trigonal B₇Br₆CoMnMo₄N₇NiS₆Se₂(0001) (P-3)
functional: ML-r²SCAN+rVV10
ionization potential: 5.6 eV

Ni3Ga4O9 (C2/m), (100) surface
functional: ML-r²SCAN
ionization potential: 5.6 eV

orthorhombic GeHf₂O₆(310) (Pnnm)
functional: ML-r²SCAN
ionization potential: 7.3 eV

monoclinic GeN₆Ti₂Zn₃(001) (Cm)
functional: ML-r²SCAN+rVV10
ionization potential: 5.4 eV

monoclinic HfO₇Sb₂(110) (C2/c)
functional: ML-r²SCAN
ionization potential: 7.7 eV

orthorhombic Cu₂MgSnTe₄(010) (Pmn2₁)
functional: ML-r²SCAN
ionization potential: 4.9 eV

trigonal Cd₂P₂Sr(10-13) (P-3m1)
functional: ML-r²SCAN+rVV10
ionization potential: 4.1 eV

NiH6I2 (C2/m), (001) surface
functional: ML-r²SCAN+rVV10
ionization potential: 5.6 eV

orthorhombic CdCsSe₃Y(010) (Cmcm)
functional: ML-r²SCAN+rVV10
ionization potential: 3.2 eV

orthorhombic Al₃As₃CdSe(010) (Pmn2₁)
functional: ML-r²SCAN
ionization potential: 5.4 eV

rhombohedral KO₃Ta(01-12) (R-3c)
functional: ML-r²SCAN
ionization potential: 5.3 eV

La2Lu2SnGeTe8 (I-43m), (110) surface
functional: ML-r²SCAN+rVV10
ionization potential: 4.9 eV

cubic F₆Rb₃Sc(111) (Fm-3m)
functional: ML-r²SCAN
ionization potential: 6.7 eV

Tl2SrTe2 (P4/nmm), (112) surface
functional: ML-r²SCAN
ionization potential: 4.3 eV

rhombohedral Bi₂O₂Se(10-14) (R-3m)
functional: ML-r²SCAN+rVV10
ionization potential: 4.8 eV

monoclinic Ni₂O₈Se₃(11-1) (C2/c)
functional: ML-r²SCAN+U
ionization potential: 6.6 eV

Mo3HSF23 (P42mc), (110) surface
functional: ML-PBEsol
ionization potential: 9.8 eV

Al4GeC4 (P63mc), (10-11) surface
functional: ML-r²SCAN
ionization potential: 4.3 eV

monoclinic Li₃Mg₂N₄P(110) (C2/m)
functional: ML-r²SCAN
ionization potential: 3.1 eV

MgCdI4 (R-3m), (01-12) surface
functional: ML-r²SCAN+rVV10
ionization potential: 6.5 eV

Zn6HfS8 (Fmmm), (102) surface
functional: ML-r²SCAN
ionization potential: 6.1 eV

monoclinic Cd₃Se₂Te(001) (C2/m)
functional: ML-r²SCAN+rVV10
ionization potential: 5.8 eV

triclinic As₆Ba₂O₁₁(001) (P-1)
functional: ML-r²SCAN
ionization potential: 5.7 eV

monoclinic FO₃VZn(110) (C2/m)
functional: ML-r²SCAN
ionization potential: 7.7 eV

K3SbSe4 (Pnma), (101) surface
functional: ML-r²SCAN+rVV10
ionization potential: 4.6 eV

orthorhombic ordered Ba₀.₅Ca₀.₅CO₃(010) (Pmc2₁)
functional: ML-r²SCAN
ionization potential: 5.8 eV

monoclinic CeN₆PuTa₂(010) (Pc)
functional: ML-r²SCAN+rVV10
ionization potential: 4.7 eV

RuAsTe (P21/c), (100) surface
functional: ML-r²SCAN+rVV10
ionization potential: 5.2 eV

SnO2 (I4/m), (110) surface
functional: ML-r²SCAN
ionization potential: 7.8 eV

H30C14N10O11 (Pmn21), (001) surface
functional: ML-r²SCAN
ionization potential: 5.8 eV

tetragonal BeSe₄SnTl₂(110) (I-42m)
functional: ML-r²SCAN
ionization potential: 4.8 eV

K3(SeH)Se (P21/c), (011) surface
functional: ML-r²SCAN+rVV10
ionization potential: 3.2 eV